Neural-network predictions for possibly hypothetical materials (not first-principles results):

With an ML model of a learned potential, we obtain for non-crystalline SiO$_{2}$-Y$_{2}$O$_{3}$-Al$_{2}$O$_{3}$ (molar ratio 87:6.8:6.2) a density of 2.6 g/cm³.
Calculations on nickel diantimonide on gallium nitride (000-1) with ML-r2SCAN with HSE06 band edges (remark: this method failed a lab check) yield a φBn of 1.2 eV.
Calculations on the InSb0.125P0.875/Al0.6875In0.3125As heterojunction on AlSb(110) with ML-HSE06 + spin-orbit coupling (remark: this method failed a lab check) yield a valence band offset ΔEv (positive if lower in In0.3125Al0.6875As) of 0.0 eV.
Calculations on W0.78Zr0.08B0.14 amorphous alloy with ML-DFT-r2SCAN (remark: a learned potential made the glass) yield a density of 16.2 g/cm³.
With ML-HSE06 + spin-orbit coupling, we obtain for the Ge0.78125Si0.21875/Ge0.5Si0.5 heterojunction on Si(001) (remark: this method failed a lab check) a conduction band offset ΔEc (positive if lower in Si0.21875Ge0.78125) of -0.1 eV.
Calculations on La2SiO4(HfO3) in P-1, triclinic with ML-DFT-HSE06 yield a high-frequency dielectric constant ε∞ of 3.6.
With ML-r2SCAN+rVV10, we obtain for C24H24B2O6 in P-1, triclinic a mh* of 7 mₑ.
Calculations on a hexagonal barium nickelate (10-10)/tetragonal bismuth oxyselenide (112) junction with ML-r2SCAN+rVV10 (remark: this method failed a lab check) yield a work of separation of 0.7 J/m^2.
Calculations on Zr2Rh on F-terminated diamond(100) with ML-r2SCAN with HSE06 band edges (remark: this method failed a lab check) yield a φBn of 0.4 eV.
With ML-r2SCAN+rVV10, we obtain for Pd(111) on NbC(001) (rock salt structure) (remark: this method failed a lab check) a work of separation of 3.2 J/m^2.
Calculations on the Hg0.6875Cd0.3125S0.8125Se0.1875/cadmium selenide heterojunction on InP(001) with ML-HSE06 + spin-orbit coupling (remark: this method failed a lab check) yield a conduction band offset ΔEc (positive if lower in Hg0.6875Cd0.3125S0.8125Se0.1875) of 0.7 eV.
With ML-DFT-r2SCAN, we obtain for Sr3AgZn in P21/m, monoclinic a bulk modulus B0 of 22 GPa.